Estimates from a network trained on simulations.

We ran ML-r²SCAN+rVV10 on monoclinic cesium rhenium bromide Cs2ReBr6 (space group C2/m, No. 12) and found that its E_f is -1.27 eV atom⁻¹. When a neutral O vacancy in Ti4Sb2O11 (space group C2/c) (O-rich) is calculated with ML-r²SCAN, the ΔEf is 4.07 eV. When hexagonal protactinium silicide Pa3Si (space group P6_3/mmc, No. 194) is calculated with ML-r²SCAN, the bulk resistivity at room temperature is 45.5 μΩ-cm. We ran ML-r²SCAN, quasi-harmonic to first order on tetragonal La4In2Si3Ni (space group P-42m, No. 111) and found that its r2SCAN-calculated average linear thermal expansivity at T = 300 K is 12.3 ppm/°C. When ZnF2 (100) [P4_2/mnm] with a Ca2Ge (001) [Pnma] overlayer is calculated with ML-r²SCAN+rVV10 (remark: this method failed a lab check), the work of separation W_sep is 1.83 J/m². We ran ML-r²SCAN on monoclinic IrCu10Co3Al14Ba2 (space group P2/m, No. 10) and found that its shear modulus G is 57 GPa. When tetragonal Sn2Mg2H2NF7 (space group I-4m2, No. 119) is calculated with ML-HSE06, the predicted bandgap energy is 4.27 eV. We ran ML-r²SCAN+rVV10 with HSE06 band edges on an O_Bi center in rhombohedral Bi2Te2S (space group R-3m, No. 166) (remark: further charges may be stable) and found that its transition level ε(-/0) measured from the VBM is 0.22 eV. When Sc-doped Cu at 650 K is calculated with ML-r²SCAN, the free energy of grain boundary segregation is -0.81 eV. When amorphous Zr13Te5Se82 (at.%) is calculated with ML-r²SCAN+rVV10 (remark: a learned potential made the glass), the formation energy is -0.26 eV atom⁻¹. We ran ML-r²SCAN with HSE06's shift on amorphous Al31As49Se20 (at.%) (remark: a learned potential made the glass; this method failed a lab check) and found that its predicted Tauc optical gap is 1.78 eV. We ran ML-r²SCAN+rVV10 on amorphous Ga11Ge5S84 (at.%) (remark: a learned potential made the glass) and found that its formation energy is -0.14 eV atom⁻¹. We ran ML-r²SCAN on orthorhombic calcium yttrium gallium oxide CaYGaO4 (space group Pnma, No. 62) (remark: without LO-TO splitting) and found that its top zone-centre optical mode is 715 cm-1. When Ac (100) [Fm-3m] with a La (0001) [P6_3/mmc] overlayer is calculated with ML-r²SCAN+rVV10 (remark: this method failed a lab check), the work of separation W_sep is 1.41 J/m². When a dilute Hf solute in Sc (space group P63/mmc) is calculated with ML-r²SCAN, the enthalpy of dissolution of the solute from its elemental form is 0.35 eV. We ran ML-r²SCAN on the (111) surface of Y4GaAg3F21 (space group P21/c) (from the bulk band edges) and found that its ionization potential is 7.82 eV. When orthorhombic ZrCuInGa intermetallic (space group Pmmm, No. 47) is calculated with ML-r²SCAN, the ħω_p is 4.87 eV. We ran ML-r²SCAN on trigonal TaAl3Ca3C2O14 (space group P321, No. 150) and found that its optical dielectric constant is 3.07. When cubic TaAlCaSrO6(110) surface (space group F-43m, No. 216) is calculated with ML-r²SCAN, the ionization potential is 6.40 eV. We ran an ML model of the study of a defect (r²SCAN+rVV10, against HSE06's band edges, with one trapped carrier's self-interaction removed) on a Bi_Zn center in orthorhombic ordered ZnTe0.75S0.25 (space group Pmc2_1, No. 26) (remark: further charges may be stable) and found that its energy of formation of the defect with the Fermi energy at the gap centre, in the growth limit that favours it is 1.36 eV. When a N_O center in monoclinic CuSrSiOSe2 (space group P2_1/m, No. 11) is calculated with ML-HSE06 (remark: further charges may be stable), the transition level ε(-/0) measured from the VBM is 0.34 eV. We ran ML-PBEsol on tetragonal molybdenum niobium silicide Mo2NbSi(101) surface (space group P4_2/n, No. 86) and found that its work function is 4.25 eV. When the junction between Zn0.125Cd0.125Mg0.75S0.75Se0.25 and InxGa1−xAs (x = 0.1875) (substrate: InP(110)) is calculated with ML-HSE06 + SOC (remark: this method failed a lab check), the conduction band offset ΔEc (positive if lower in the first layer) is -0.74 eV. When hexagonal iron molybdenum oxide FeMoO3 (space group P6_3/mmc, No. 194) is calculated with ML-r²SCAN+U (remark: without LO-TO splitting), the top zone-centre optical mode is 693 cm-1. We ran ML-HSE06 with spin-orbit coupling where it matters, over all directions on tetragonal scandium indium aluminum phosphide ScIn23Al8P32 (space group P-42m, No. 111) and found that its electron effective mass is 0.208 m₀. When Cs3AgSe2 (space group R-3c) is calculated with ML-r²SCAN+rVV10, the effective mass of holes is 4.8 m₀. We ran ML-r²SCAN on hexagonal niobium phosphide(10-10) surface (space group P6_3/mmc, No. 194) and found that its surface energy per unit area is 1.75 J/m². We ran an ML model of a learned potential on amorphous Al16Ge65Te19 and found that its mass density is 4.76 g/cm3. When monoclinic mercury aluminum oxide HgAl4O7(100) surface (space group C2/c, No. 15) is calculated with an ML model of the study of adsorption in HSE06 (starting from r²SCAN's structures), the E_ads(H) from HSE06 is -0.93 eV. When the (010) surface of Ti2GeO4 (space group Pnma) (from the bulk band edges) is calculated with ML-HSE06, the ionization potential is 4.69 eV. We ran ML-r²SCAN on TaVO5 (space group P-43n) and found that its ion-clamped dielectric constant (r²SCAN) is 4.34. When tetragonal cobalt nickel fluoride CoNi2F12 (space group P4_2/mnm, No. 136) is calculated with ML-r²SCAN+U+rVV10 and HSE06, the optical dielectric constant is 3.52.